Estimates from a network trained on simulations for known or invented materials:

At the ML-r2SCAN+rVV10 level, C13H24ClNO (space group P-1) shows a mean sound velocity vm of 2.3 km s⁻¹.

At the ML-r2SCAN level, CePd3Pt2 (space group P6/mmm) shows a mean sound velocity vm of 2.4 km s⁻¹.